Surrogate-model predictions

compound  theory  remark  work of separation [J/m²]
DyH2(110) (Fm-3m)/Cr3Si(110) (Pm-3n) interface  ML-estimated r2SCAN+rVV10  -  3.07
Al(111) (Fm-3m)/Cu2GeTe3(121) (Imm2) interface  ML-estimated r2SCAN+rVV10  -  1.02
CoB(110) (Pnma)/Si(100) (Fd-3m) interface  ML-estimated r2SCAN+rVV10  this method failed a lab check: work of separation  3.69
P6/mmm LaZn5(0001) on Pa-3 PdSb2(100)  ML-estimated r2SCAN+rVV10  -  1.76
MoP(10-10) (P-6m2)/PbBr2(100) (Pnma) interface  ML-estimated r2SCAN+rVV10  this method failed a lab check: work of separation  0.42
P63/mmc Os(10-11) on P3121 AlPO4(0001)  ML-estimated r2SCAN+rVV10  this method failed a lab check: work of separation  1.74
Ni3C(01-12) (R-3c)/Pd3Sn(111) (Pm-3m) interface  ML-estimated r2SCAN+rVV10  -  3.36
Pt(111) (Fm-3m)/Re(10-10) (P6_3/mmc) interface  ML-estimated r2SCAN+rVV10  -  5.48
PbS(110) (Fm-3m)/BN(0001) (P6_3/mmc) interface  ML-estimated r2SCAN+rVV10  -  0.37
TiW(100) (Fd-3m) [bcc (100)]/TmIn3(100) (Pm-3m) interface  ML-estimated r2SCAN+rVV10  -  3.47
Pnma LaCrO3(110) on R-3m Sr3P2O8(0001)  ML-estimated r2SCAN+rVV10  -  1.22
AgAlO2(10-10) (P6_3/mmc)/AlInP2(100) (P-4m2) [zincblende (110)] interface  ML-estimated r2SCAN+rVV10  -  1.06